Surrogate-model predictions

{"formula": "R32 Ni3Se2(10-11) on Fd-3m Ti2C(110)", "xc": "ML-estimated r2SCAN+rVV10", "ideal work of separation (W_sep) [J/m^2]": 3.71}
{"formula": "HfN (100) [Fm3̄m]/HgF₂ (100) [Fm3̄m] interface", "xc": "ML-estimated r2SCAN+rVV10", "remark": "this method failed a lab check: work of separation", "ideal work of separation (W_sep) [J/m^2]": 4.07}
{"formula": "Ni₃Si (111) [Pm3̄m]/W₅Si₃ (110) [I4/mcm] interface", "xc": "ML-estimated r2SCAN+rVV10", "ideal work of separation (W_sep) [J/m^2]": 4.39}
{"formula": "Pb (111) on a Li₃PO₄ (010) substrate", "xc": "ML-estimated r2SCAN+rVV10", "remark": "this method failed a lab check: a work of adhesion's change between two substrates", "separation work [J/m^2]": 0.35}
{"formula": "P63/mmc Tl(10-11) on Fm-3m CeO2(111)", "xc": "ML-estimated r2SCAN+rVV10", "remark": "this method failed a lab check: work of separation", "ideal work of separation (W_sep) [J/m^2]": 0.69}
{"formula": "InN (0001)A [P6₃mc]/BeS (111)B [F4̄3m] interface", "xc": "ML-estimated r2SCAN+rVV10", "ideal work of separation (W_sep) [J/m^2]": 3.9}
{"formula": "ScPdSb (100) [F4̄3m]/PbSe (100) [Fm3̄m] interface", "xc": "ML-estimated r2SCAN+rVV10", "ideal work of separation (W_sep) [J/m^2]": 1.42}
{"formula": "Mo₂C (010) [Pbcn]/CaMg₂N₂ (101̄1) [P3̄m1] interface", "xc": "ML-estimated r2SCAN+rVV10", "remark": "this method failed a lab check: work of separation", "ideal work of separation (W_sep) [J/m^2]": 2.39}
{"formula": "WC (101̄1) [P6̄m2]/HfTe₃ (001) [P2₁/m] interface", "xc": "ML-estimated r2SCAN+rVV10", "ideal work of separation (W_sep) [J/m^2]": 1.98}
{"formula": "GaN (0001)A [P6₃mc]/PbTe (100) [Fm3̄m] interface", "xc": "ML-estimated r2SCAN+rVV10", "ideal work of separation (W_sep) [J/m^2]": 0.99}
{"formula": "NbAs (001) [I4₁md]/Ag (110) [Fm3̄m] interface", "xc": "ML-estimated r2SCAN+rVV10", "ideal work of separation (W_sep) [J/m^2]": 2.79}
{"formula": "P42/mnm IrO2(101) on C2/m Ca3V2O8(100)", "xc": "ML-estimated r2SCAN+rVV10", "remark": "this method failed a lab check: work of separation", "ideal work of separation (W_sep) [J/m^2]": 1.07}
{"formula": "Pm-3m NbO(110) on C2/m SrBi2O4(100)", "xc": "ML-estimated r2SCAN+rVV10", "remark": "this method failed a lab check: work of separation", "ideal work of separation (W_sep) [J/m^2]": 1.09}
{"formula": "LaInO₃ (001) [Pnma]/KInTe₂ (110) [I4/mcm] interface", "xc": "ML-estimated r2SCAN+rVV10", "ideal work of separation (W_sep) [J/m^2]": 1.07}
{"formula": "CaS (100) [Fm3̄m]/RbSmSe₂ (101̄4) [R3̄m] interface", "xc": "ML-estimated r2SCAN+rVV10", "ideal work of separation (W_sep) [J/m^2]": 0.47}
{"formula": "Pd₇Se₄ (110) [P2₁2₁2]/B₆P (011̄2) [R3̄m] interface", "xc": "ML-estimated r2SCAN+rVV10", "remark": "this method failed a lab check: work of separation", "ideal work of separation (W_sep) [J/m^2]": 3.2}